Within ML-r2SCAN, tetragonal Al5 Co1 Y1 (P4/mmm) is found to have an interband ε2 (1 eV) of 21.
cubic Al1 Ga1 Hf1 Sc1 (F-43m) was studied in ML-r2SCAN, where its interband ε2 (1 eV) equals 28.
tetragonal Cs1 Sb1 Zr1 (I4/mmm) was studied in ML-r²SCAN+rVV10, where its interband ε2 (1 eV) equals 8.
Within ML-r2SCAN, cubic Au1 Ir1 Ta6 (Pm-3) is found to have an interband ε2 (1 eV) of 51.
tetragonal Au6 Ba2 Y1 (P-42m) was studied in ML-r2SCAN, where its interband ε2 (1 eV) equals 20.
Within ML-r2SCAN, cubic Ga1 Rh6 Ru1 (Pm-3) is found to have an interband ε2 (1 eV) of 96.
Within ML-r2SCAN, monoclinic Ca2 Cu1 Pt2 (C2/c) is found to have an interband ε2 (1 eV) of 25.
Within ML-r2SCAN, tetragonal Au1 Ca2 Ga4 Rh3 (P-4m2) is found to have an interband ε2 (1 eV) of 44.
SnTi2NiIr2Al3 (Amm2) was studied in ML-r2SCAN, where its interband ε2 (1 eV) equals 39.
Within ML-r2SCAN, tetragonal Ga1 Mg23 Y6 (P4/m) is found to have an interband ε2 (1 eV) of 46.
Within ML-r2SCAN, rhombohedral Ag6 Ga8 Ir1 La4 Pt1 (R-3) is found to have an interband ε2 (1 eV) of 40.
monoclinic N1 Ru2 Si2 Sr2 (C2/m) was studied in ML-r2SCAN, where its interband ε2 (1 eV) equals 19.
Within ML-r2SCAN, YPd (P63/mmc) is found to have an interband ε2 (1 eV) of 28.
Within ML-r2SCAN, orthorhombic Cu5 Ni1 Pd6 (Cmmm) is found to have an interband ε2 (1 eV) of 46.
orthorhombic Ag1 Ba4 Cu5 (Amm2) was studied in ML-r2SCAN, where its interband ε2 (1 eV) equals 28.
monoclinic ordered AgIn<sub>0.5</sub>Ga<sub>0.5</sub> (P2<sub>1</sub>/m) was studied in ML-r2SCAN, where its interband ε2 (1 eV) equals 50.
Within ML-r²SCAN+rVV10, Sr4AsSe3 (I4/mmm) is found to have an interband ε2 (1 eV) of 1.0.
LaPt2SnSi (P4/nmm) was studied in ML-r2SCAN, where its interband ε2 (1 eV) equals 24.
Within ML-r2SCAN, Sc3Ti4 (P63/m) is found to have an interband ε2 (1 eV) of 37.
rhombohedral Al4 C5 Mg2 V10 (R-3m) was studied in ML-r2SCAN, where its interband ε2 (1 eV) equals 33.
Within ML-r2SCAN, monoclinic Ir1 La8 Pd2 (C2/m) is found to have an interband ε2 (1 eV) of 43.
triclinic ordered MgGe<sub>0.8</sub>Sn<sub>0.2</sub> (P-1) was studied in ML-r2SCAN, where its interband ε2 (1 eV) equals 21.
Zn3Ni2Sn5SbRh12 (P4/mmm) was studied in ML-r2SCAN, where its interband ε2 (1 eV) equals 38.
Within ML-r2SCAN, monoclinic Al3 Ca4 Cu2 (C2/m) is found to have an interband ε2 (1 eV) of 34.
orthorhombic B3 Ru14 Ti7 Zr1 (Fddd) was studied in ML-r2SCAN, where its interband ε2 (1 eV) equals 27.
tetragonal Bi1 Hf5 Ru4 (P4/mmm) was studied in ML-r2SCAN, where its interband ε2 (1 eV) equals 34.
rhombohedral Al1 Se1 V1 (R-3m) was studied in ML-r²SCAN+rVV10, where its interband ε2 (1 eV) equals 10.
orthorhombic Ta6 Ti1 W5 (Immm) was studied in ML-r2SCAN, where its interband ε2 (1 eV) equals 29.
tetragonal P1 Rh5 Ti1 (P4/mmm) was studied in ML-r2SCAN, where its interband ε2 (1 eV) equals 39.
Ca3Pd4Sn2 (C2/m) was studied in ML-r2SCAN, where its interband ε2 (1 eV) equals 24.
Within ML-r2SCAN, tetragonal Al2 La1 Ni1 Rh1 (P4/nmm) is found to have an interband ε2 (1 eV) of 38.
Within ML-r2SCAN, Co2SeF (R-3m) is found to have an interband ε2 (1 eV) of 12.